Machine-learning estimates, not calculations

Task: estimate the ML-estimated r2SCAN+rVV10 result for monoclinic BiVO₄(010) covered by pyrochlore Bi₂Ru₂O₇(100) (remark: this method failed a lab check: work of separation).
Answer: work of separation per unit area 1.1 J/m²

Q: What does ML-estimated r2SCAN+rVV10 give for Cmcm NiB(010) on F-43m TiPtSn(100) (remark: this method failed a lab check: work of separation)?
A: The work of separation per unit area is 2.36 J/m².

Q: What does ML-estimated r2SCAN+rVV10 give for P42/mnm MnF2(100) on Pm-3m ScF3(110)?
A: The work of separation per unit area is 0.93 J/m².

Task: estimate the ML-estimated r2SCAN+rVV10 result for cubic TiW(110) [bcc (110)] covered by cubic NiAl(110).
Answer: work of separation per unit area 3.99 J/m²

Q: What does ML-estimated r2SCAN+rVV10 give for P63/mmc C(0001) on Fddd RuGa2(010) (remark: this method failed a lab check: work of separation)?
A: The work of separation per unit area is 0.35 J/m².

Q: What does ML-estimated r2SCAN+rVV10 give for fcc Pb(100) covered by rhombohedral LaCuO₃(01-12)?
A: The work of separation per unit area is 2.42 J/m².

Q: What does ML-estimated r2SCAN+rVV10 give for MAX-phase Ti₂AlN(10-10) covered by hexagonal WC(10-10)?
A: The work of separation per unit area is 3.09 J/m².

Task: estimate the ML-estimated r2SCAN+rVV10 result for rhombohedral PdCoO₂(01-15) covered by cubic Ni₃Ge(110).
Answer: work of separation per unit area 3.08 J/m²

Task: estimate the ML-estimated r2SCAN+rVV10 result for cubic NaBr(100) covered by cubic TiC(100) (remark: this method failed a lab check: work of separation).
Answer: work of separation per unit area 0.33 J/m²

Task: estimate the ML-estimated r2SCAN+rVV10 result for rhombohedral MgB₉N(0001) covered by monoclinic Pd₅B₂(100) (remark: this method failed a lab check: work of separation).
Answer: work of separation per unit area 2.97 J/m²

Task: estimate the ML-estimated r2SCAN+rVV10 result for fcc Co(100) covered by tetragonal Nb₅Si₃(110).
Answer: work of separation per unit area 4.47 J/m²

Q: What does ML-estimated r2SCAN+rVV10 give for Cmcm YGe3(010) on Fdd2 Y3Ge5(001)?
A: The work of separation per unit area is 2.02 J/m².